Rough figures, taken from calculations and perturbed at random

monoclinic HfO2, hydrogen atom at an interstitial site; approximate HSE06; thermodynamic +1/-1 level above the valence band: 3.71 eV
bulk 2H-WS2, nearest-neighbour pair of an empty S lattice site and an interstitial H atom; approximate HSE06; +1/0 ionization level above the VBM: 0.33 eV
Hf0.5Zr0.5O2 in hafnia's polar orthorhombic form, with Hf and Zr in alternate (001) planes, first-neighbour pair formed by a single F atom replacing O and an extra H atom between lattice sites; approximate HSE06; +2/0 thermodynamic level (from VBM): 3.53 eV
α-Al2O3 in R-3c, Ge_Al-Zr_Al pair; approximate HSE06; thermodynamic charge transition level (+2/0) from the valence band: 5.11 eV
silicon, Ag on Si's site; approximate HSE06; ε(-1/-2) − E_V: 1.06 eV
monoclinic ZrO2 in P21/c, N substituting for O paired with a Sc_Zr substitution; approximate HSE06; transition level above valence band (+2/+1): 1.62 eV
h-BN in P63/mmc, nearest-neighbor pair of a Si_B substitution and aluminum at a boron site; approximate HSE06; thermodynamic 0/-1 level above the valence band: 3.86 eV